Values estimated by a neural network for known or invented materials.

ML-r2SCAN+rVV10 gives Ru(0001)/WSSe monolayer (Se side down) an unrelaxed interfacial cleavage energy of 1.27 J/m2.

ML-PBEsol + spin-orbit coupling predicts that Nb2N (P63/mmc) has a room-temperature resistivity of 29.4 μΩ cm.

ML-r2SCAN+rVV10 with HSE06 band edges predicts that CuPd(110) on SrMoO4(112) (scheelite structure) has an electron barrier height of 1.37 eV.

ML-r2SCAN with HSE06 band edges predicts that CuS2 on an AlN(0001) substrate (remark: this method failed a lab check) has an electron barrier height of 2.57 eV.